Output of a DFT surrogate for real and hypothetical materials (not first-principles results).

Calculations on Sr2Pd4PtGe3 (space group P-4m2) with ML-r2SCAN yield a min. plasma freq. of 3.10 eV.
With ML-r2SCAN, we obtain for tetragonal Pd<sub>6</sub>PtTa (space group I4/mmm) a min. plasma freq. of 3.50 eV.
Calculations on orthorhombic GaAg<sub>4</sub>Ca (space group Cmmm) with ML-r2SCAN yield a min. plasma freq. of 5.60 eV.
Calculations on tetragonal AuV<sub>2</sub>MoN (space group P4/mmm) with ML-r2SCAN yield a min. plasma freq. of 3.18 eV.
Calculations on tetragonal Cu<sub>3</sub>Sc<sub>3</sub>Sb<sub>2</sub>As<sub>4</sub> (space group I4/mmm) with ML-r2SCAN yield a min. plasma freq. of 1.64 eV.
With ML-r2SCAN, we obtain for Er2Hf2Ga5Pt (space group P63/mmc) a min. plasma freq. of 2.24 eV.
Calculations on V5Co4Ru (space group P4/mmm) with ML-r2SCAN yield a min. plasma freq. of 2.68 eV.
With ML-r2SCAN, we obtain for monoclinic Cu<sub>3</sub>Sc<sub>2</sub>Si (space group C2/m) a min. plasma freq. of 2.79 eV.
Calculations on hexagonal Cu<sub>3</sub>BaS<sub>3</sub> (space group P6<sub>3</sub>/m) with ML-r2SCAN yield a min. plasma freq. of 0.97 eV.
With ML-r2SCAN, we obtain for Ba2Pd4LiPt3 (space group P-4m2) a min. plasma freq. of 2.18 eV.
With ML-r2SCAN, we obtain for Sr9La3Pd4Au8 (space group Cm) a min. plasma freq. of 1.91 eV.
With ML-r2SCAN, we obtain for ScNiSi2 (space group C2/m) a min. plasma freq. of 2.88 eV.
Calculations on orthorhombic GaInLa (space group Imma) with ML-r2SCAN yield a min. plasma freq. of 3.32 eV.
With ML-r2SCAN, we obtain for tetragonal Pt<sub>2</sub>PdIr<sub>4</sub>Cu<sub>4</sub> (space group P4/m) a min. plasma freq. of 3.20 eV.
Calculations on orthorhombic Al<sub>5</sub>GaZn<sub>6</sub> (space group Cmmm) with ML-r2SCAN yield a min. plasma freq. of 9.19 eV.
With ML-r2SCAN, we obtain for tetragonal Pt<sub>2</sub>ScY<sub>2</sub> (space group P4/mbm) a min. plasma freq. of 2.51 eV.
With ML-r2SCAN, we obtain for tetragonal Sn<sub>2</sub>SiZn<sub>7</sub> (space group P-4m2) a min. plasma freq. of 3.43 eV.
With ML-r2SCAN, we obtain for tetragonal Ga<sub>7</sub>ZnCa<sub>2</sub> (space group P-4m2) a min. plasma freq. of 2.27 eV.
Calculations on orthorhombic AgGa<sub>3</sub>ZnMn<sub>3</sub>Sr<sub>2</sub>Ba<sub>2</sub> (space group Pmm2) with ML-r2SCAN yield a min. plasma freq. of 0.98 eV.
Calculations on hexagonal ZnPd<sub>14</sub>Y (space group P-6m2) with ML-r2SCAN yield a min. plasma freq. of 3.10 eV.
With ML-r2SCAN, we obtain for Y3PtGe3 (space group C2/m) a min. plasma freq. of 2.00 eV.
With ML-r2SCAN, we obtain for monoclinic AgTh<sub>3</sub>Ho<sub>8</sub> (space group Cm) a min. plasma freq. of 1.52 eV.
With ML-r2SCAN, we obtain for monoclinic Nb<sub>3</sub>AgPd (space group C2/m) a min. plasma freq. of 2.96 eV.
Calculations on hexagonal RhMgLa (space group P-62m) with ML-r2SCAN yield a min. plasma freq. of 2.63 eV.